Estimates for ideal, clean interfaces

According to ML-predicted r²SCAN+rVV10, ZrN(100) on a NbRu(110) substrate has a work of separation W_sep of 3.5 J/m^2.
At the ML-predicted r²SCAN+rVV10 level, Ni3Ge(100) on a BaGeF6(01-12) substrate (remark: this method failed a lab check: work of separation) shows a work of separation W_sep of 0.7 J/m^2.